# A fitted model's guesses for possibly hypothetical materials

Task: estimate the ML-r²SCAN result for YBi2O4Cl (space group C2/m) (300 K).
Answer: lattice component of thermal conductivity (κl) 4.9 W/m-K

Task: estimate the ML-r²SCAN result for YMgTeHO6 (space group P21/c) (300 K).
Answer: lattice component of thermal conductivity (κl) 4.1 W/m-K

Task: estimate the ML-r2SCAN+rVV10 result for Ba2SnTe2Se2 (space group P21/m) (300 K).
Answer: lattice component of thermal conductivity (κl) 0.57 W/m-K

Q: What does ML-r²SCAN give for K2BaAs2O7 (space group I4/mmm) (300 K)?
A: The lattice component of thermal conductivity (κl) is 3.15 W/m-K.

Task: estimate the ML-r²SCAN result for Ni2SrO3 (space group P-3m1) (300 K).
Answer: lattice component of thermal conductivity (κl) 5.9 W/m-K

Task: estimate the ML-r²SCAN result for Ba4TaNbN6 (space group R3) (at 300 K).
Answer: lattice component of thermal conductivity (κl) 1.49 W/m-K

Q: What does ML-r2SCAN+rVV10 give for Ca3Te4 (space group R-3m) (300 K)?
A: The lattice component of thermal conductivity (κl) is 2.12 W/m-K.

Q: What does ML-r2SCAN+rVV10 give for ordered Ba0.5Ca2.5Sb2 (space group P-3m1) (300 K)?
A: The lattice component of thermal conductivity (κl) is 1.39 W/m-K.

Q: What does ML-r2SCAN+rVV10 give for K2NaAlAs2 (space group Ibam) (300 K)?
A: The lattice component of thermal conductivity (κl) is 2.48 W/m-K.

Task: estimate the ML-r2SCAN+rVV10 result for ordered MgGeAs0.5P1.5 (space group Cmc21) (300 K).
Answer: lattice component of thermal conductivity (κl) 16.6 W/m-K

Task: estimate the ML-r²SCAN result for BaCaGe (space group Pnma) (at 300 K).
Answer: lattice component of thermal conductivity (κl) 1.48 W/m-K

Task: estimate the ML-r²SCAN result for Ba3SrW4O16 (space group I-42m) (at 300 K).
Answer: lattice component of thermal conductivity (κl) 1.51 W/m-K